Estimated by a model fitted to DFT

At the estimated HSE06 hybrid DFT level, a Ta-for-Al substitution neighboring a Be-for-Al substitution in alpha-aluminium oxide (No. 167) shows a pairing energy (positive means attraction) for neutral pair from neutral constituents of 5.53 eV.

According to ML-estimated HSE06 hybrid DFT, the Na interstitial neighboring a S-for-O substitution in bixbyite indium sesquioxide has a pairing energy (positive means attraction) for Fermi level at the host's own trapped hole's level of -1.66 eV.